According to ML-DFT-r2SCAN, the (001) surface of GaTiSbO₆ (P2₁2₁2) has a VBM depth below vacuum of 7.8 eV.

At the ML-r2SCAN with HSE06's shift level, amorphous Si80Al17Ca3 oxide (remark: a learned potential made the glass; this method failed a lab check) shows a predicted Tauc-plot optical bandgap of 7.1 eV.

According to ML-r2SCAN+rVV10 with HSE06 band edges, a Na(110)/Sn-terminated SrSnO₃(010) stack has an electron barrier height of -0.1 eV.

According to ML-DFT-r2SCAN, the (10-10) surface of Zr₃SiC₂ (P6₃/mmc) has a surface formation energy of 1.9 J/m2.